P on S's site in Hf2N2S (space group Immm) (in the growth that favours it most) was studied in ML-r2SCAN with HSE06 band edges (remark: further charges may be stable), where its formation energy in the -1 charge state with the Fermi level at the valence band maximum equals 2.06 eV.

Within ML-r²SCAN, Ca3Zn2In9 (space group Immm) is found to have a real permittivity ε′ at 633 nm of -10.1.